Surrogate-model predictions

| Formula | Method | Remark | Interfacial work of separation [J m⁻²] |
|---|---|---|---|
| P63/m Nb3Se4(11-20) on Pnma PdGe(101) | estimated r2SCAN+rVV10 | - | 1.21 |
| ScSe(100) [Fm-3m]/ZnSe2(100) [Pa-3] interface | estimated r2SCAN+rVV10 | this method failed a lab check: work of separation | 1.85 |
| Fd-3m Bi2Ir2O7(100) on P4/mbm RbAlF4(001) | estimated r2SCAN+rVV10 | this method failed a lab check: work of separation | 0.61 |
| YH2(111) [Fm-3m]/CoSi(100) [P2_13] interface | estimated r2SCAN+rVV10 | - | 2.44 |
| ZrSi(001) [Cmcm]/Rb2HgO2(110) [I4/mmm] interface | estimated r2SCAN+rVV10 | this method failed a lab check: work of separation | 1.5 |
| Pm-3m Ti3AlC(100) on I-42d CdGeAs2(100) | estimated r2SCAN+rVV10 | this method failed a lab check: work of separation | 3.03 |
| UO3(100) [Pm-3m]/LaAsTe(001) [Pnma] interface | estimated r2SCAN+rVV10 | - | 1.28 |
| TaO2(100) [P4_2/mnm]/CaS(100) [Fm-3m] interface | estimated r2SCAN+rVV10 | this method failed a lab check: work of separation | 0.52 |